# Neural-network predictions (not simulated directly)

(111)-oriented neodymium oxytungstate surface (C2/m); ML-r2SCAN+U+rVV10; surface energy σ 1.06 J m⁻²